Estimated by a model fitted to DFT

Calculations on a hexagonal Zn(0001)/cubic HfRu(100) stack with ML-r2SCAN+rVV10 yield a work of separation of 3.66 J/m².

With ML-r2SCAN+rVV10, we obtain for a trigonal Li$_2$CeP$_2$(10$\bar{1}$1)/tetragonal BaMoO$_4$(001) stack a work of separation of 0.59 J/m².

With ML-r2SCAN+rVV10, we obtain for Pm-3m HoRh(110) on P6/mmm TiB2(10-12) a work of separation of 3.45 J/m².

Calculations on a rhombohedral CdCl$_2$(0001)/cubic BaF$_2$(111) stack with ML-r2SCAN+rVV10 yield a work of separation of 0.22 J/m².

With ML-r2SCAN+rVV10, we obtain for an orthorhombic NiSi(001)/trigonal CaCd$_2$Sb$_2$(0001) stack (remark: this method failed a lab check: work of separation) a work of separation of 1.31 J/m².

With ML-r2SCAN+rVV10, we obtain for a cubic FeCo(110)/orthorhombic Al$_2$TiO$_5$(010) stack (remark: this method failed a lab check: work of separation) a work of separation of 1.63 J/m².

Calculations on a fcc Pd(100)/tetragonal CuAlS$_2$(101) stack with ML-r2SCAN+rVV10 (remark: this method failed a lab check: work of separation) yield a work of separation of 1.88 J/m².

With ML-r2SCAN+rVV10, we obtain for Pbcn Rh2S3(100) on P-4m2 InGaAs2(001) [zincblende (100)] a work of separation of 1.26 J/m².

With ML-r2SCAN+rVV10, we obtain for a hexagonal TiB$_2$(0001)/hexagonal Hf(10$\bar{1}$0) stack a work of separation of 7.45 J/m².

With ML-r2SCAN+rVV10, we obtain for Pnma SrCaSi(001) on R-3m KTbS2(10-11) a work of separation of 0.9 J/m².

With ML-r2SCAN+rVV10, we obtain for a cubic CoGa(110)/cubic SiGe(110) stack (remark: this method failed a lab check: work of separation) a work of separation of 2.48 J/m².

Calculations on a film of Os(0001) on ZrSiO$_4$(100) (zircon structure) with ML-r2SCAN+rVV10 (remark: this method failed a lab check: a work of adhesion's change between two substrates) yield a work of separation of 0.89 J/m².